- YTe on Ge(001): ML-r2SCAN with HSE06 band edges (remark: this method failed a lab check) electron barrier 0.4 eV
- interface between ErAs and diamond(110): ML-r2SCAN with HSE06 band edges (remark: this method failed a lab check; 4f levels left out) electron barrier 4.1 eV
- interface between ReSi and β-Ga<sub>2</sub>O<sub>3</sub>(100): ML-r2SCAN with HSE06 band edges (remark: this method failed a lab check) electron barrier 0.3 eV
- interface between Ni<sub>2</sub>In<sub>3</sub> and diamond(111): ML-r2SCAN with HSE06 band edges (remark: this method failed a lab check) electron barrier 4.1 eV
- Co on Ge(001): ML-r2SCAN with HSE06 band edges (remark: this method failed a lab check) electron barrier 0.6 eV
- interface between YIn and SiGe(100): ML-r2SCAN with HSE06 band edges (remark: this method failed a lab check) electron barrier 0.3 eV
- Zr5Si3 on ZnO(0001): ML-r2SCAN with HSE06 band edges (remark: this method failed a lab check) electron barrier -0.7 eV
- interface between SrGe and diamond(110): ML-r2SCAN with HSE06 band edges (remark: this method failed a lab check) electron barrier 3.9 eV
- ErAs on AlGaN2(10-10): ML-r2SCAN with HSE06 band edges (remark: this method failed a lab check; 4f levels left out) electron barrier 1.9 eV
- interface between LaGa<sub>2</sub> and GaSb(100): ML-r2SCAN with HSE06 band edges (remark: this method failed a lab check) electron barrier 0.1 eV
- interface between V<sub>2</sub>Ga<sub>5</sub> and Si(111): ML-r2SCAN with HSE06 band edges (remark: this method failed a lab check) electron barrier 0.6 eV
- interface between OsO<sub>2</sub> and Ge(110): ML-r2SCAN with HSE06 band edges (remark: this method failed a lab check) electron barrier 0.4 eV